Properties predicted by machine learning for materials that may not exist (not simulated directly).

With ML-r2SCAN+rVV10, we obtain for cubic La<sub>2</sub>O<sub>3</sub>(110) with an orthorhombic Sb<sub>2</sub>S<sub>3</sub>(101) overlayer a dipole potential step across the interface of 2.21 eV.

With ML-HSE06 hybrid DFT, we obtain for C<sub>O</sub> in ordered Li<sub>5</sub>Ta<sub>0.5</sub>Nb<sub>0.5</sub>O<sub>5</sub> [R3m] (remark: further charges may be stable) a donor ionization energy (+/0) of 2.66 eV.

With ML-r2SCAN meta-GGA, we obtain for B<sub>2</sub>C<sub>3</sub>La<sub>3</sub>Ni<sub>2</sub> [I4/mmm] a 400–700 nm absorption cross section per volume of a sphere in water in the small-particle limit of 17.1 μm²/μm³.

Calculations on Ag<sub>6</sub>Br<sub>8</sub>Cd<sub>3</sub>Cl<sub>4</sub> [R-3m] with ML-r2SCAN+rVV10 shifted to the HSE06 gap yield an optical birefringence (λ → ∞) of 0.0215.